A fitted model's guesses for real and hypothetical materials (not simulated directly):

When H$_{11}$C$_6$N$_6$Cl$_2$F$_{21}$ (Cmcm) is calculated with ML-r2SCAN, the high-frequency dielectric constant is 2.05. We ran ML-r²SCAN+U and PBEsol+U on calcium stannate (R3c) and found that its high-frequency dielectric constant is 4.10. We ran ML-r2SCAN on YAB (R32) and found that its high-frequency dielectric constant is 3.08. We ran ML-HSE06 on CsTa(PO4)2 (R3) and found that its high-frequency dielectric constant is 2.69. We ran ML-r2SCAN on AgIn$_2$AsSe$_2$ (I-4m2) and found that its r2SCAN high-frequency relative permittivity is 10.5. We ran ML-r²SCAN and HSE06 on RbPdF3 (Pm-3m) and found that its high-frequency dielectric constant is 2.98. When Ni$_2$Te$_3$O$_8$ (C2/c) is calculated with ML-r²SCAN+U and HSE06, the high-frequency dielectric constant is 4.18. When the calcium zirconium fluoride Ca$_2$ZrF$_8$ (Pnma) is calculated with ML-HSE06, the high-frequency dielectric constant is 2.34. We ran ML-HSE06 on Sr$_4$Li$_2$CaIn$_2$As$_2$P$_4$ (P6$_3$/mmc) and found that its high-frequency dielectric constant is 8.0. When the niobium molybdenum oxide Nb$_2$MoO$_8$ (P1) is calculated with ML-HSE06, the high-frequency dielectric constant is 4.62. When Ba$_2$Li$_5$Mg$_3$Al$_5$Te$_{15}$ (P-1) is calculated with ML-r2SCAN, the r2SCAN high-frequency relative permittivity is 5.81. We ran ML-r2SCAN on yttrium orthovanadate (I4$_1$/a) and found that its high-frequency dielectric constant is 4.64. When the calcium iridium oxide Ca$_3$IrO$_6$ (P2$_1$/c) is calculated with ML-HSE06, the high-frequency dielectric constant is 4.90. We ran ML-r²SCAN and r²SCAN+rVV10 on the thallium nickel chloride Tl$_2$NiCl$_4$ (P4/mmm) and found that its high-frequency dielectric constant is 3.92. When Sr3Ta2WO11 (Cmc21) is calculated with ML-HSE06, the high-frequency dielectric constant is 3.95. We ran ML-HSE06 on the magnesium aluminum gallium phosphide Mg$_3$AlGaP$_4$ (Pnnm) and found that its high-frequency dielectric constant is 8.3.